compound & symmetry & functional & remark & highest zone-center phonon frequency [cm-1] \\
\hline
LiRhS$_{2}$ & P-3m1 & ML-r2SCAN & without LO-TO splitting & 364 \\
Fr$_{2}$KGaCl$_{6}$ & Fm-3m & ML-r2SCAN+rVV10 & without LO-TO splitting & 297 \\
Rb$_{2}$FeF$_{5}$ & C2/c & ML-r2SCAN+U & without LO-TO splitting & 540 \\
Ag$_{2}$MgW$_{2}$O$_{8}$ & P4mm & ML-r2SCAN & without LO-TO splitting & 964 \\
Tl$_{2}$ReF$_{7}$ & C2/c & ML-r2SCAN & without LO-TO splitting & 673 \\
Sc$_{4}$SiSnTe$_{5}$Se$_{5}$ & P-1 & ML-r2SCAN+rVV10 & without LO-TO splitting & 398 \\
AcOF (actinium oxyfluoride) & Pnma & ML-r2SCAN+rVV10 & without LO-TO splitting & 457 \\
LuCo$_{4}$B$_{4}$ & P4$_{2}$/nmc & ML-r2SCAN & without LO-TO splitting & 808 \\
LiCaTaO$_{4}$ & P2/c & ML-r2SCAN & without LO-TO splitting & 832 \\
Sr2AgPuO6 & C2/m & ML-r2SCAN+U & without LO-TO splitting & 683 \\
NaAc$_{2}$WO$_{6}$ & R-3 & ML-r2SCAN+U & without LO-TO splitting & 738 \\
LuPb$_{3}$Fe$_{4}$O$_{12}$ & Pna2$_{1}$ & ML-r2SCAN+U & without LO-TO splitting & 631 \\